Predictions of a model fitted to DFT for possibly hypothetical materials

Calculations on Ba4LaMnMo2O12 in R3m with ML-r²SCAN+SOC yield a spin splitting of the valence band of 0.10 meV.